Surrogate-model predictions for known or invented materials (not simulated directly).

With ML-DFT (r2SCAN), we obtain for Ba2In4Ni3Pd3 in P2_1/c a mean imaginary dielectric constant ε₂ due to interband transitions at wavelengths of 800 to 2500 nm of 38.1.
Calculations on Cu2Mg17 in R-3m with ML-DFT (r2SCAN) yield a mean imaginary dielectric constant ε₂ due to interband transitions at wavelengths of 800 to 2500 nm of 75.5.
With ML-DFT (r2SCAN), we obtain for RaGaSi in P6_3/mmc a mean imaginary dielectric constant ε₂ due to interband transitions at wavelengths of 800 to 2500 nm of 9.9.
With ML-DFT (r2SCAN), we obtain for Al3Ag2SbAu4 in Imm2 a mean imaginary dielectric constant ε₂ due to interband transitions at wavelengths of 800 to 2500 nm of 49.3.